ML-r2SCAN+rVV10 and r2SCAN predicts that ScVGa7Sb9 (space group Pna21, no. 33) has a largest clamped film e31f of 0.198 C/m².
ML-r2SCAN+rVV10 gives Pt3Sn(111) on ThO2(111) (fluorite structure) a spacing of 2.32 Å.
ML-hybrid DFT (HSE06) predicts that Na6Ca7Po3SI12Br18 (space group P1, no. 1) has an estimated least direct gap with spin-orbit coupling of 2.46 eV.
ML-DFT (r2SCAN) predicts that YSc2Au3 (space group P4/mmm, no. 123) has a reflectance (dip in reflectance) of 29.3 %.
ML-DFT (r2SCAN) predicts that Rh2CuGe (space group Fmmm) has a states at Fermi level of 0.561 per eV per atom.
ML-DFT (r2SCAN) predicts that La3B3As2O6 (space group P2, no. 3) has a hole Frohlich coupling of 2.56.
ML-DFT (r2SCAN) predicts that PdAu2Zn (space group P4/mmm, no. 123) has an interband ε2 (3 eV) of 11.1.
ML-DFT (r2SCAN) predicts that NbTa2Co9 (space group P4/mmm, no. 123) has a lowest plasmon of 14.5 eV.
ML-r2SCAN+rVV10 shifted to the HSE06 gap gives Rb2TeS (space group R3m) a direct absorption at 589 nm of 0.1 per μm.
ML-r2SCAN+rVV10 predicts that BaCa2Ge6Sb10 (space group Pbam, no. 55) has an interband ε2 (0.75 eV) of 10.0.
ML-DFT (r2SCAN) predicts that Ba2Ni2Te3Pd6S (space group Amm2, no. 38) has a resistivity times mean free path along best axis of 23.7 ×10⁻¹⁶ Ω m².
ML-hybrid DFT (HSE06) predicts that Hg2AsO(MoO4)2 (space group C2/c, no. 15) has an estimated least direct gap of 2.76 eV.
ML-DFT (r2SCAN) gives TiAl12 (space group Cmmm, no. 65) a states at Fermi level of 0.460 per eV per atom.
ML-DFT (r2SCAN) gives SrIrCuPd2 (space group P4/mmm, no. 123) an elastic constant (C66) of 34.8 GPa.
ML-hybrid DFT (HSE06) gives CsTa(PO4)2 (space group C2/m, no. 12) a refractive index of 1.621.
ML-DFT (r2SCAN) gives Al3Zn3SbP2S3 (space group P1, no. 1) a vibrational free energy (1000 K) of -321 meV/atom.
ML-DFT (r2SCAN) gives strontium hexafluorozirconate (space group Cmme, no. 67) a hole mass (along c) of 4.5 m_e.
ML-DFT (r2SCAN) predicts that elemental manganese (space group P4132, no. 213) has a vibrational free energy (50 K) of 34.1 meV/atom.
ML-DFT (r2SCAN) gives MgBaO2 (space group I-42d, no. 122) a hole mass (in the ab plane) of 3.4 m_e.
ML-DFT (r2SCAN) gives La6GaSi10Pd8Pt2 (space group P2/m) a permittivity at 633 nm (ε1) of -0.4.
ML-r2SCAN+U+rVV10 shifted to the HSE06 gap gives CsBaCrCl6 (space group P312, no. 149) a refractive index at 589 nm of 1.69.
ML-DFT (r2SCAN) gives SrMgB2O5 (space group C2, no. 5) (at 300 K) a frequency below which heat is carried (50%) of 64.3 cm-1.
ML-r2SCAN+U predicts that AcGaO3 (space group R-3c) has an isochoric specific heat at 298 K of 0.298 J/(g K).
ML-DFT (r2SCAN) gives Ta8AlFeW8N8 (space group R-3m, no. 166) an elastic constant (C33) of 508 GPa.